Learned estimates of DFT results (not simulated directly)

With ML-r²SCAN, we obtain for Sr8Be3ZnTe4S24 in P-1 a modulus of rigidity (G) of 17.9 GPa. With ML-r²SCAN, we obtain for a (110)-oriented surface of Mg3ZrBi6S6F16 in P42nm a specific surface energy of 0.50 J/m². With ML-r²SCAN, we obtain for the a-ZrO2–In3Pt interface (remark: a learned potential made the glass) an unrelaxed work of adhesion of 0.53 J/m². Calculations on a (001)-oriented surface of Rb2UO2Cl4 in C2/m with ML-r²SCAN+rVV10 yield an ionization potential (IP) of 7.02 eV.